# Surrogate-model predictions for possibly hypothetical materials

We ran ML-r²SCAN on tetragonal LaMg₄Zn₈ intermetallic in I4/mmm and found that its DOS at E_F is 0.248 per eV per atom.
When LuTeS in Immm is calculated with ML-r2SCAN+rVV10, the DOS at E_F is 0.177 per eV per atom.
We ran ML-r²SCAN on tetragonal UPtGa₅ intermetallic in P4/mmm and found that its DOS at E_F is 0.379 per eV per atom.
When tetragonal Nb₂Rh₅SiPt₂ in P4/mbm is calculated with ML-r²SCAN, the DOS at E_F is 0.660 per eV per atom.